Au5 Ni4 (C2/m, #12) by ML-r²SCAN => formation energy 0.1 eV per atom
Ba1 Nb1 O6 Rb1 Ti1 (R3m, #160) by ML-r²SCAN => static dielectric constant 55
Ba2 O10 Pb2 Pd1 Ti2 (P4/mmm, #123), point defect Ta_Ti by ML-HSE06 (remark: further charges may be stable) => transition level above valence band (+1/0) 1.6 eV
Sc6GeS5 (P-31m) by ML-r²SCAN => bulk modulus 97 GPa
Au6 Cu5 (Immm, #71), (010) surface plane by ML-r²SCAN => work function 4.9 eV
cubic antiperovskite Ca3SbN, (110) surface plane by ML-r²SCAN => ionization energy 1.9 eV
SrF2 (111) (Fm-3m)/PbBr2 (100) (Pnma), coincidence cell 2 by ML-r²SCAN+rVV10 with HSE06 band edges => valence offset (film less substrate) -2.3 eV
Au2 H1 Mg2 O7 Tm1 Y2 (R3, #146) by ML-HSE06 (remark: 4f levels left out) => estimated band gap 3.6 eV